Learned estimates of DFT results for possibly hypothetical materials

Calculations on monoclinic AgPbZnCl5 [C2/c, No. 15] with ML-r2SCAN+rVV10 yield an electron effective mass of 1.10 m_0.
With ML-r2SCAN+U, we obtain for triclinic Mn3F8·12H2O [P-1, No. 2] an electron effective mass of 9.8 m_0.
Calculations on monoclinic Ag(H3PO4)(H2PO4) [P2_1/c, No. 14] with ML-r2SCAN yield an electron effective mass of 0.57 m_0.
With ML-r2SCAN+rVV10, we obtain for rhombohedral Sb3PTe6 [R3, No. 146] an electron effective mass of 0.29 m_0.
Calculations on Sr8Ca7AgO16 [C2/m] with ML-r2SCAN yield an electron effective mass of 8.5 m_0.
Calculations on trigonal K2IrCuH6 [P-3m1, No. 164] with ML-r2SCAN yield an electron effective mass of 0.76 m_0.
With ML-r2SCAN, we obtain for trigonal CaAgGaCl6 [P-31c, No. 163] an electron effective mass of 0.60 m_0.
With ML-r2SCAN+U, we obtain for orthorhombic ZnY2O4 [Cmcm, No. 63] an electron effective mass of 0.50 m_0.
Calculations on AgNbBr6 [R-3] with ML-r2SCAN+rVV10 yield an electron effective mass of 1.28 m_0.
Calculations on cubic NaSmS2 [I-43m, No. 217] with ML-r2SCAN+rVV10 yield an electron effective mass of 0.54 m_0.
With ML-r2SCAN, we obtain for orthorhombic Cs2Cd2O3 [Pbcn, No. 60] an electron effective mass of 0.31 m_0.
With ML-r2SCAN+rVV10, we obtain for rhombohedral K3Y3HfSe8 [R-3m, No. 166] an electron effective mass of 0.62 m_0.
Calculations on monoclinic Ca5GeSe6 [C2/m, No. 12] with ML-r2SCAN+rVV10 yield an electron effective mass of 0.43 m_0.
With ML-r2SCAN+U, we obtain for trigonal Ca3CrCo2Ge2O13 [P-3m1, No. 164] an electron effective mass of 7.5 m_0.
Calculations on CsY(CO3)2 [C2/c] with ML-r2SCAN yield an electron effective mass of 1.13 m_0.
With ML-r2SCAN+rVV10, we obtain for orthorhombic CoAlCr4S8 [Fddd, No. 70] an electron effective mass of 1.88 m_0.
Calculations on tetragonal MgGaRhO4 [P4_122, No. 91] with ML-r2SCAN yield an electron effective mass of 0.82 m_0.
Calculations on Ag2HgF4 [Cmmm] with ML-r2SCAN yield an electron effective mass of 0.44 m_0.
With ML-r2SCAN, we obtain for trigonal Ca3P2O2S6 [P-3m1, No. 164] an electron effective mass of 0.54 m_0.
Calculations on CsNa2NbO4 [I-42m] with ML-r2SCAN yield an electron effective mass of 0.55 m_0.
With ML-r2SCAN+U, we obtain for orthorhombic Sn3Zr4O12 [Pnma, No. 62] an electron effective mass of 1.56 m_0.
Calculations on monoclinic selenium disulfide (SeS2) [P2_1/c, No. 14] with ML-r2SCAN+rVV10 yield an electron effective mass of 0.94 m_0.
Calculations on monoclinic Cs2Cu2ThS4 [C2/m, No. 12] with ML-r2SCAN yield an electron effective mass of 0.77 m_0.
Calculations on triclinic Be15InFeS17 [P-1, No. 2] with ML-r2SCAN yield an electron effective mass of 6.6 m_0.
With ML-r2SCAN+rVV10, we obtain for tetragonal strontium tetrachloroaluminate (SrAl2Cl8) [I4_1/acd, No. 142] an electron effective mass of 0.47 m_0.
Calculations on tetragonal BaSr3Br4F4 [P4mm, No. 99] with ML-r2SCAN yield an electron effective mass of 0.49 m_0.
With ML-r2SCAN, we obtain for TlBaSrYCu2O7 [Pm] an electron effective mass of 0.86 m_0.
Calculations on triclinic Cd7SiSn7HgSb12P4 [P-1, No. 2] with ML-r2SCAN+rVV10 yield an electron effective mass of 0.073 m_0.
With ML-r2SCAN+rVV10, we obtain for C17H13ClHo4O [P-1] an electron effective mass of 3.1 m_0.
Calculations on NaLiHgCl4 [Imma] with ML-r2SCAN+rVV10 yield an electron effective mass of 0.54 m_0.
With ML-r2SCAN, we obtain for cubic CaZn3O4 [Pm-3n, No. 223] an electron effective mass of 0.28 m_0.
Calculations on NaLuS2O8 [P2/c] with ML-r2SCAN yield an electron effective mass of 0.58 m_0.